Estimates, from a fitted model

Each compound, then its ML-estimated c-axis length [Å]
magnesium arsenate (space group P-4n2) = 9.87
VMn(CaO3)2 (space group P4mm) = 6.74
Cs2MoF6 (space group P42212) = 7.50
BaTb (space group R-3m) = 20.13
K2Ge2Pd (space group P-3m1) = 6.99
Al2Cu4Eu (space group I-4c2) = 7.97
ZnH6C5O8 (space group P3121) = 9.49
LiSrF3 (space group I4/mcm) = 11.11